Learned estimates of DFT results for real and hypothetical materials.

With ML-r²SCAN shifted to the HSE06 gap, we obtain for Ba3TcF3 (R-3) an ordinary-ray index of refraction at a wavelength of 589 nm of 2.77.
Calculations on orthorhombic RaCoP (Pnnm, no. 58) with ML-r²SCAN+rVV10 yield a best-axis ρλ of 36.7 ×10⁻¹⁶ Ω m².
With ML-r²SCAN+rVV10 with HSE06 band edges, we obtain for the Ti3SiC2(0001)/SiS2(110) contact, lattice match 3 (remark: this method failed a lab check) a p-type Schottky barrier of 2.21 eV.
Calculations on tetragonal FeHf2O6 (P42/mnm, no. 136) with ML-r²SCAN+U yield an energy separation to the next conduction band of the same spin of 0.01 eV.
Calculations on Ag(111) on PbWO4(001) (scheelite structure) with ML-r²SCAN+rVV10 yield an interface spacing of 2.41 angstrom.
With ML-r²SCAN+rVV10, we obtain for tetragonal Ta6Sb6Te2AsPt6 (I4/mmm, no. 139) an Im ε_inter at ħω = 1.25 eV of 16.9.
Calculations on monoclinic Ce2Mn3TeSe2Cl12 (P21/c, no. 14) with ML-r²SCAN+rVV10 yield a valence-band density-of-states effective mass of 10.0 m_0.
With ML-DFT-r2SCAN, we obtain for triclinic Ca15La4Te4RuS4O42 (P-1, no. 2) a predicted logarithmic volume derivative of the minimum direct bandgap of 0.04 eV.
Calculations on orthorhombic LaRhAs2 (Cmcm, no. 63) with ML-DFT-HSE06 yield a predicted band-gap energy (incl. SOC) of 0.00 eV.
Calculations on tetragonal BaCa5Hf4 (P4/mmm, no. 123) with ML-DFT-r2SCAN yield a reflectance at a wavelength of 633 nm of 59.0 %.
With ML-r²SCAN+rVV10, we obtain for V3Ca2 (I4/mmm) a heat of formation with spin-orbit effects included of 0.16 eV per atom.
Calculations on monoclinic Fe2Sn3Mo2Ru4Rh (Cm, no. 8) with ML-DFT-r2SCAN yield an Im ε_inter at ħω = 3 eV of 25.1.
Calculations on orthorhombic CoMgAs2 (Pbcn, no. 60) with ML-DFT-r2SCAN yield a R at the reflectance dip of 42.4 %.
Calculations on orthorhombic Mg2Hf4Zr (Cmmm, no. 65) with ML-DFT-r2SCAN yield an Im ε_inter at ħω = 0.5 eV of 76.
Calculations on C14H11N3O2S (P-1) with ML-r²SCAN+rVV10 yield an energy separation between the two highest valence bands of 0.057 eV.
With ML-r²SCAN + SOC, we obtain for BaCaLaTaO6 (P-1) an energy separation of the spin-split conduction bands of 0.0 meV.
With ML-DFT-r2SCAN, we obtain for tetragonal MgCoIr4Y2 (P4/mmm, no. 123) a magnetisation μ0M of 0.206 T.
With ML-DFT-r2SCAN, we obtain for rhombohedral Ca3ScPt8 (R3m, no. 160) (remark: probably metallic, and in good metals electrons carry most of the heat) a minimum lattice thermal conductivity of 0.716 W m-1 K-1.
With ML-r²SCAN+rVV10, we obtain for Zn(0001) on LiTaO3(11−20) (lithium niobate structure) (remark: this method failed a lab check) a wetting angle of 95 degrees.
Calculations on the (103) surface of EuIn2Tc (Pmmm) with ML-DFT-r2SCAN yield an isotropic surface stress f (tensile positive) of 1.08 N/m.
With ML-DFT-r2SCAN, we obtain for orthorhombic NiSeY2 (Imm2, no. 44) a lowest plasmon frequency of 14.5 eV.
With ML-r²SCAN+rVV10, we obtain for orthorhombic Sc4Si2Ag3Se6 (Cmcm, no. 63) a D(EF) of 0.167 per eV per atom.
With ML-r²SCAN+U shifted to the HSE06 gap, we obtain for orthorhombic CoVO4 (Cmcm, no. 63) a birefringence at 589 nm of 0.102.
Calculations on In0.4375Al0.5625As/In0.6875Ga0.3125As0.1875P0.8125 on InP(001) with ML-HSE06 + SOC yield a predicted energy gap of In0.6875Ga0.3125As0.1875P0.8125 of 1.19 eV.